{"compound": "BaPa2InSnS8", "space_group": "Cmm2", "method": "ML-r2SCAN+rVV10", "formation energy per atom [eV per atom]": -1.53}
{"compound": "Mg3GaRhO6", "space_group": "R-3c, rhombohedral", "method": "ML-r²SCAN", "mh [m_e]": 3.3}